Properties predicted by machine learning for possibly hypothetical materials:

[ML-hybrid DFT (HSE06)] Cu2CoGeTeSe3 in Cm: predicted smallest direct gap = 1.05 eV
[ML-r2SCAN+rVV10] Ba3As4 in Fdd2: predicted smallest direct gap = 0.80 eV
[ML-DFT (r2SCAN)] Li4GdPO6 in R-3: predicted smallest direct gap = 4.57 eV
[ML-hybrid DFT (HSE06)] AgMgGaSe3 in I-42d: predicted smallest direct gap = 1.91 eV
[ML-hybrid DFT (HSE06)] BeCoI4 in I-4: predicted smallest direct gap = 3.15 eV
[ML-DFT (r2SCAN)] CsClO4 in F-43m: predicted smallest direct gap = 6.36 eV
[ML-GW (G0W0@r2SCAN)] AgBiO2 in P63/mmc: predicted smallest direct gap = 2.94 eV
[ML-r2SCAN+U] GaNb3O9 in C2/c: predicted smallest direct gap = 3.76 eV
[ML-hybrid DFT (HSE06)] Li3Ni2F7 in Cmc21: predicted smallest direct gap = 6.43 eV
[ML-DFT (r2SCAN)] AgCuSb2S4 in P21/m: predicted smallest direct gap = 1.03 eV
[ML-r2SCAN+rVV10] ZnGaHfN3 in P21: predicted smallest direct gap = 2.85 eV
[ML-hybrid DFT (HSE06)] LaZn3Cu(BF4)7F4 in P1: predicted smallest direct gap = 5.04 eV